GaRu5Hf6 (Immm) / ML-r²SCAN / DOS at the Fermi level 0.294 per eV per atom
FeNi2Zr (P4/mmm) / ML-r²SCAN / DOS at the Fermi level 0.517 per eV per atom
Ac6Cd3As4P4 (I4/mmm) / ML-r²SCAN+rVV10 / DOS at the Fermi level 0.0372 per eV per atom
Ir2HoB2 (I4/mmm) / ML-r²SCAN / DOS at the Fermi level 0.281 per eV per atom
GaAu5Mg4 (P4/mmm) / ML-r²SCAN / DOS at the Fermi level 0.266 per eV per atom
Sn3Ru2 (P63/mmc) / ML-r²SCAN / DOS at the Fermi level 0.541 per eV per atom
Sr3Au3Ga2 (Cmcm) / ML-r²SCAN / DOS at the Fermi level 0.527 per eV per atom
Al8Ga3Ba (P3m1) / ML-r²SCAN / DOS at the Fermi level 0.397 per eV per atom
Pt2Ir3Zn4Sr5 (C2/c) / ML-r²SCAN / DOS at the Fermi level 0.412 per eV per atom
HfZrTiPPt (P4/mmm) / ML-r²SCAN / DOS at the Fermi level 0.513 per eV per atom
CuNi3Sr3 (Cmcm) / ML-r²SCAN / DOS at the Fermi level 0.513 per eV per atom
ScMnO (Pnma) / ML-r²SCAN / DOS at the Fermi level 0.298 per eV per atom
Sc3Ga2Te10Pb9 (Cmmm) / ML-r²SCAN / DOS at the Fermi level 0.179 per eV per atom
GaPd4La2Si3 (Imma) / ML-r²SCAN / DOS at the Fermi level 0.552 per eV per atom
TaZr2Y3N6 (C2/m) / ML-r²SCAN / DOS at the Fermi level 0.280 per eV per atom
La8P4S3 (R-3m) / ML-r²SCAN+rVV10 / DOS at the Fermi level 0.445 per eV per atom